La3RhAl (C2/m), (001) surface by an ML model of the study of adsorption in HSE06 (starting from r2SCAN's structures) => CO adsorption energy (HSE06) -2.00 eV
Cs₂Rb₆SiAg₃P₅ (Pm) by ML-r2SCAN+rVV10 => shear modulus μ 10.8 GPa
Ga₀.₅₆₂₅Al₀.₄₃₇₅As/Ga₀.₈₇₅In₀.₁₂₅As interface, coherently strained to (001)-oriented Si by ML-HSE06+SOC (remark: this method failed a lab check) => conduction band offset E_c(In₀.₁₂₅Ga₀.₈₇₅As) − E_c(Al₀.₄₃₇₅Ga₀.₅₆₂₅As) -0.23 eV
BaLu₂O₄ (Pnma) by ML-PBE0 => static dielectric constant κ 17.5
NaLiAlF₅ (C2/c) by ML-r2SCAN => m_e* 0.60 m₀
Pb(111) contact to 1L-BiOCl by ML-r2SCAN+rVV10 with HSE06 band edges (remark: this method failed a lab check) => n-type barrier height -0.34 eV
Ir(100) contact to 1L-α-In₂Se₃ (tetrahedral In down) by ML-r2SCAN+rVV10 with HSE06 band edges (remark: this method failed a lab check) => n-type barrier height 0.12 eV
amorphous In73Sn18Ni9 oxide by ML-r2SCAN (remark: a learned potential made the glass) => zero-frequency dielectric constant 15.9
a-SiO₂/(Lu,Tl)O_x/a-HfO₂ (Lu:Tl = 50:50 in the interlayer) by ML-r2SCAN (remark: a learned potential made the glass; this method failed a lab check; the HfO2 is largely crystalline) => change in threshold voltage -0.742 V
Ga₀.₈₇₅In₀.₁₂₅P/Al₀.₉₃₇₅In₀.₀₆₂₅P interface, coherently strained to (001)-oriented GaAs by ML-HSE06+SOC (remark: this method failed a lab check) => conduction band offset E_c(In₀.₀₆₂₅Al₀.₉₃₇₅P) − E_c(In₀.₁₂₅Ga₀.₈₇₅P) -0.38 eV
Mg₃Ga₆BiTe₃As₉ (P1̄), Mg_As by ML-DD-RSH-CAM (remark: further charges may be stable) => transition level ε(+/0) measured from the VBM 0.53 eV
BaMo3Se7S2 (P-6m2), (0001) surface, from the bulk band edges by ML-r2SCAN+rVV10 => ionization potential 4.23 eV
non-crystalline Si₀.₄₁Al₀.₃₈Ta₀.₂₁O₁.₀₁₈N₀.₅₉₈ by ML-r2SCAN (remark: a learned potential made the glass) => formation energy per atom -2.22 eV/atom
Na8Ca2Zr26N39 (P1) by ML-r2SCAN => bulk modulus 152 GPa
CaIrInSn (C2/m) by ML-r2SCAN => predicted band gap 0.00 eV
BiAs (P63mc) by ML-r2SCAN+rVV10 => formation enthalpy 0.04 eV/atom
cubic KY₃F₁₀, Ni_Y by ML-r2SCAN with HSE06 band edges (remark: further charges may be stable) => transition level ε(0/−) measured from the VBM 3.31 eV
Ti₃Nb₃C₃S₅ (R3̄) by ML-r2SCAN => predicted band gap 0.00 eV
Ga₀.₈₇₅In₀.₁₂₅As/Ge interface, coherently strained to (001)-oriented Ge by ML-HSE06+SOC (remark: this method failed a lab check) => valence band offset E_v(In₀.₁₂₅Ga₀.₈₇₅As) − E_v(Ge) -0.49 eV
non-crystalline (SiO₂)₀.₆₇₅(Al₂O₃)₀.₂₂₅(Y₂O₃)₀.₀₉₉ by an ML model of a learned potential => density ρ 2.85 g/cc
amorphous Ti47Zr36Mo17 oxide by ML-r2SCAN+rVV10 (remark: a learned potential made the glass) => elastic modulus 111 GPa
AlN(101̄0)–ScAg interface by ML-r2SCAN with HSE06 band edges (remark: this method failed a lab check) => n-type barrier height 2.45 eV
AlP₀.₅As₀.₅/Ge₀.₄₀₆₂₅Si₀.₅₉₃₇₅ interface, coherently strained to (110)-oriented GaAs by ML-HSE06+SOC (remark: this method failed a lab check) => valence band offset E_v(AlAs₀.₅P₀.₅) − E_v(Si₀.₅₉₃₇₅Ge₀.₄₀₆₂₅) -0.96 eV
tetragonal Ti₂N(210) grown on trigonal Ac₂O₃(0001) by ML-r2SCAN+rVV10 (remark: this method failed a lab check) => ideal work of separation 2.05 J m⁻²
CaAg on Si(001) by ML-r2SCAN with HSE06 band edges (remark: this method failed a lab check) => n-type barrier height 0.17 eV
Ru₃Hf(110) slab (Pm3̄n) by ML-r2SCAN => γ_surf 2.47 J m⁻²
CuMg2GaS4 (I-4) by ML-r2SCAN (remark: without LO-TO splitting) => highest phonon wavenumber at q = 0 (without LO–TO splitting) 368 cm^-1
ordered Ag₃Ta₀.₅Nb₀.₅Se₄ (P4̄m2) by ML-HSE06 => high-frequency dielectric constant ε_∞ 4.92
As₃SbSe₆ (P2₁/m), Vac_Se⁰, Se-rich growth conditions by ML-r2SCAN+D4 => ΔE_f 1.02 eV
Fr₃NbF₈ (I4̄2m) by ML-r2SCAN => m_e* 16.0 m₀
ordered NbGa₄Mo₀.₅W₀.₅ (Amm2) by ML-r2SCAN => plasma frequency 2.61 eV
TaRe₂C₂(112̄0) slab (P6₃/mmc) by ML-PBEsol => γ_surf 3.56 J m⁻²